* amorphous As13Ge20O60S7: an ML model of a learned potential density 3.3 g/cm3
* Rb2CePuO6 (Cm): ML-r²SCAN+rVV10 hole effective mass mh* 5 m_e
* AgAs4H6C10N6O6 (P-1): ML-r²SCAN+rVV10 formation energy from the elements -0.2 eV atom⁻¹
* Ba2Y2S5 (C2/m), (310)-oriented surface: ML-r²SCAN+rVV10 surface formation energy 0.6 J/m^2